Task: estimate the ML-r2SCAN result for the (010) surface of SrZnSn2O6 in Pmc21.
Answer: valence band maximum below the vacuum level 6.04 eV

Task: estimate the ML-HSE06+D3 result for orthorhombic ordered SiTe₀.₅Se₀.₅ in Pmma.
Answer: estimated band gap 0.00 eV

Q: What does ML-RPBE give for orthorhombic Re₁₇Tc₃Os₂C₈ (100) in Imma?
A: The adsorption energy of atomic hydrogen at the GGA-RPBE level is -0.67 eV.

Task: estimate the ML-r2SCAN+rVV10 result for glassy 66WO₃-34SiO₂ (mol%) (remark: a learned potential made the glass).
Answer: density 4.50 g/cm³

Task: estimate the ML-r2SCAN result for neutral V_{O} in cubic La₃Pt₃O₁₁ in Pn3̄ (oxygen-rich environment).
Answer: E_f 1.66 eV

Task: estimate the ML-r2SCAN+rVV10 result for glassy In₄₂Ge₂₃Se₃₅ (remark: a learned potential made the glass).
Answer: Young's modulus 42.6 GPa

Task: estimate the ML-r2SCAN+rVV10 result for glassy Sb₂₀S₂₅Si₆Se₄₉ (remark: a learned potential made the glass).
Answer: density 4.13 g/cm³

Task: estimate the ML model of the study of adsorption in HSE06 (starting from r2SCAN's structures) result for hexagonal Sc₂Ti₅WN₈ (112̄0) in P6₃/mmc.
Answer: ΔE_ads(OH) at the HSE06 level -2.08 eV